Estimates, from a fitted model

# ML-estimated band gap E_g [eV]
Sn$_{0.99}$In$_{0.014}$Al$_{0.006}$Ga$_{0.02}$Te: 0.27
NaAs(PS$_3$)$_2$: 2.54
Ca$_2$La$_2$CoS$_2$O$_{12}$: 3.84
rhombohedral Cs$_4$SnF$_6$ (R$\bar{3}$c): 5.36
CsEuH$_3$: 2.18
K$_4$Eu$_2$Fe$_2$Sn$_6$Se$_{19}$: 1.27
NaInW$_2$O$_6$: 1.13
Mg$_{0.88}$Ca$_{0.12}$F$_2$: 11.68
B$_{0.4}$C$_{3.6}$H$_6$S$_4$Tc: 2.40
InHg$_4$As$_{5.5}$Br$_{0.5}$: 0.62
Mg$_{0.07}$Ga$_{1.93}$O$_3$: 5.08
Si$_{15}$In$_2$Se$_{19}$: 1.95
K$_4$Sn$_2$Si$_3$O$_{12}$: 5.03
monoclinic SbSn$_2$Se$_5$P (P2$_1$): 1.21
Cs1.14K0.86S: 3.16
Ho$_3$AsS$_3$: 1.46
Na7Hf3Bi3S14: 1.40
SnB$_{1.96}$N$_{0.04}$O$_3$F$_2$: 5.00
Fe$_2$Sn$_{0.96}$Li$_{0.04}$B$_2$O$_6$F$_2$: 3.05
Ga$_5$GePb$_4$S$_3$Se$_9$: 1.80
Cd$_{0.86}$Ni$_{0.14}$S: 2.07
orthorhombic GdAl$_2$BiO$_6$ (Pnma): 4.12
Ca$_2$Nd$_4$Ag$_3$SbS$_{12}$: 1.97
AlV$_2$Ru$_2$Cl$_3$O$_9$: 1.24